Estimates from a network trained on simulations for known or invented materials (not first-principles results).

ML-r2SCAN+rVV10 run on BaBeHgTe4Zn in No. 2 finished: mean linear thermal expansion at 300 K = 13.1 ppm/K
ML-r2SCAN run on NbRe5Te8 in No. 1, at 300 kelvin finished: isotopically pure lattice thermal conductivity = 5.1 W/(m K)
ML-HSE06 run on FInO in No. 14 finished: formation energy = -2.09 eV per atom
ML-r2SCAN+rVV10 run on Ca7F20Hg3 in No. 12 finished: formation energy = -3.52 eV per atom
ML-r2SCAN, averaged at 300 K, over all directions run on AlCu3In2K2O7 in No. 4 finished: mean hole mass = 5.4 mₑ
ML-r2SCAN+rVV10 run on As2Bi3Ga5MgS10 in No. 6 finished: formation energy = -0.68 eV per atom
ML-r2SCAN run on MoN–InGaP2(001) interface finished: interface energy = -2.26 J/m²
ML-r2SCAN run on RhIn on Cd2SeTe(001) finished: interface energy = 0.71 J/m²
ML-r2SCAN+U+rVV10 run on Ir2Ni29O32 in No. 12 finished: bulk modulus = 214 GPa
ML-r2SCAN+rVV10 with HSE06 band edges run on LaAlTe2 in Pm, Br on Te's site (remark: further charges may be stable) finished: transition level above valence band (+1/0) = 0.54 eV
ML-r2SCAN run on C14H20N2O2(10-1) surface in No. 14 finished: surface energy = 0.09 J/m²
ML-r2SCAN run on Fe6CoAgGe8 in R-3m finished: formation energy = 0.07 eV per atom
ML-r2SCAN+rVV10 run on amorphous Si-Y-O (cation ratio Si:Y = 97:3) (remark: a learned potential made the glass) finished: Young's modulus = 68 GPa
ML-r2SCAN+rVV10 run on HfS3Sr in No. 62 finished: mean lattice thermal conductivity with one isotope of each element at 300 K by the Boltzmann equation in r2SCAN = 2.21 W/(m K)
ML-r2SCAN with HSE06 band edges run on Ti2Pd3–3C-SiC(110) interface (remark: this method failed a lab check) finished: electron barrier = 0.49 eV
ML-r2SCAN+U run on Fe2CuNiO5 in P-1 finished: shear modulus = 66 GPa